Calculated results with some random noise added

According to approximate HSE06, a nearest-neighbor Zn<sub>Al</sub>–Cu<sub>i</sub> pair in α-Al<sub>2</sub>O<sub>3</sub> (remark: Zn_Al–Cu_i can rearrange into a lower defect) has a charge-state transition level (+1/0) referenced to the VBM of 3.28 eV. According to approximate HSE06, a nearest-neighbor Be<sub>Si</sub>–Be<sub>Si</sub> pair in 4H-SiC (remark: Be_Si–Be_Si can rearrange into a lower defect) has a charge-state transition level (−1/−2) referenced to the VBM of 0.98 eV. At the approximate HSE06 level, a nearest-neighbor Zn<sub>Si</sub>–Cu<sub>i</sub> pair in diamond cubic Si shows a charge-state transition level (+1/0) referenced to the VBM of 0.63 eV. At the approximate HSE06 level, a nearest-neighbor C<sub>Si</sub>–O<sub>i</sub> pair in low quartz (SiO<sub>2</sub>) shows a charge-state transition level (+1/0) referenced to the VBM of 1.57 eV. According to approximate HSE06, Ge on Si's site next to a vacancy of N in beta-Si3N4 [P63/m] has a charge-state transition level (+1/0) referenced to the VBM of 1.75 eV.